A fitted model's guesses for known or invented materials (not simulated directly).

## iridium (Fm-3m, cubic), isolated Ba solute atom
ML-DFT-r2SCAN results
enthalpy of dissolution of the solute from its elemental form: 5.51 eV

## amorphous Ge43S34Se23
ML-r2SCAN+rVV10 results
remark: a learned potential made the glass
gravimetric density: 3.86 g/cm³

## BFeOS (P4/nmm, tetragonal), N dopant on a S site
ML-DFT-HSE06 results
remark: further charges may be stable
acceptor ionization energy (0/−): 0.44 eV

## VPd3/ZnTe(110)
ML-DFT-r2SCAN results
interfacial energy γ: 0.57 J/m^2

## Li8Mg4Zn5S13 (lithium magnesium zinc sulfide) (P-1, triclinic)
ML-DFT-r2SCAN results
static relative permittivity: 9.1

## Tl8HgO4 (thallium mercury oxide) (C2/m, monoclinic)
ML-DFT-r2SCAN results
estimated band gap: 0.09 eV

## a-SiO2/a-HfO2 (Tb oxide layer)
ML-DFT-r2SCAN results
remark: a learned potential made the glass; this method failed a lab check; the HfO2 is largely crystalline
shift in threshold voltage: -0.410 V

## Zr4NbMo12SbO48 (P31m, trigonal)
ML-r2SCAN+rVV10 results
shear modulus G: 20.4 GPa

## Lu2ThTe2 (R-3m)
ML-DFT-HSE06 results
estimated band gap: 0.00 eV

## NaNbO3 (Pnma), (100) surface
ML-DFT-r2SCAN results
surface formation energy: 0.99 J/m^2

## SiAs4Se4 (P-3m1, trigonal)
ML-r2SCAN+rVV10 results
compression modulus: 38.7 GPa

## lutetium oxide(0 1 2) surface (Fddd, orthorhombic)
ML-DFT-r2SCAN results
E_vac − E_VBM: 5.50 eV

## CoPtSb6 (C2/m), (510) surface
ML-DFT-r2SCAN results
electron work function: 4.64 eV

## pyrochlore Hg2Ni2SF6
ML-r2SCAN+U results
mh*: 3.6 m_e

## Ga0.875In0.125As/AlSb0.0625As0.9375 heterojunction grown on GaAs(110)
ML-HSE06+SOC results
remark: this method failed a lab check
valence band lineup (In0.125Ga0.875As measured from AlAs0.9375Sb0.0625): 0.47 eV

## GdSi/c-BN(110)
ML-DFT-r2SCAN results
interfacial energy γ: 2.85 J/m^2